This document contains no calculations or measurements, only machine-learned estimates of what each named method would give. Some random noise has been added.

ML-HSE06 puts the neutral-state binding energy for a single Cu atom replacing B and a single W atom replacing B side by side in bulk hexagonal BN at about 1.7 eV.
Note on the Pt(111)-on-B-ended ReB2(0001) (rhenium diboride structure) interface carrying an amount of O equivalent to 0.43 ML (remark: not checked against measurements): film-substrate work of separation (including relaxation, with the impurity remaining on the surface where it is more stable) with ML-r2SCAN is 1.36 J/m².
[ML-r2SCAN+rVV10] The work of separation (relaxed separated slabs minus the joined interface, per unit area, with the impurity on its preferred side) for Zn(0001) bonded to Li2O(110) (antifluorite structure) with Mg at a dose of 3.4e14 cm^-2 in between (remark: this method failed a lab check: a work of adhesion's change between two substrates) is about 1.11 J/m².
The entry for the Ir(111)/delafossite-type PtCoO2(01-12) junction incorporating 0.17 ML of F (remark: this method has passed no lab check, and failed one on pairs that react) records the ML-r2SCAN+rVV10 work of separation (relaxed separated slabs minus the joined interface, per unit area, with the impurity on its preferred side) as 2.17 J/m².
The predicted pair binding energy (energy of the isolated neutral defects minus that of the neutral pair) for the centre in zinc-blende InP resulting from the capture of Cl at an interstitial site by a single In vacancy, using ML-HSE06, is 1.9 eV.
Using ML-HSE06, we find that the neutral-state binding energy for Cd at a site normally held by Ge and O at a site normally held by Ge side by side in SiGe, ordered as zinc blende (the real alloy is random) is 1.82 eV.
The ML-HSE06 data give the defect-defect binding energy for As occupying one O site with F occupying one O site as its nearest neighbour in β-Ga2O3 (remark: all defects neutral) as about 1.33 eV.
Next is the nearest-neighbour configuration of Li at an interstitial site and an extra Ni atom between lattice sites in SiGe (F-43m), where ML-HSE06 puts the complex binding energy (sum of the two neutral formation energies minus that of the neutral pair) at 1.25 eV.
